ML estimates:

Within ML-GGA-PBEsol, orthorhombic C4PdTh6 (Cmcm, orthorhombic) is found to have a resistivity ρ at 300 K of 98 micro-ohm cm.